Learned estimates of DFT results for materials that may not exist (not calculations)

When amorphous SiO2/HfO2 with a mixed-oxide dipole layer (75% Rb, 25% Dy) is calculated with ML-r2SCAN (remark: a learned potential made the glass; this method failed a lab check; the HfO2 is largely crystalline), the threshold voltage shift is -1.717 V.
When Ce2Mg5Al2In4Au2 [P1] is calculated with ML-r2SCAN+rVV10, the shear modulus is 34.7 GPa.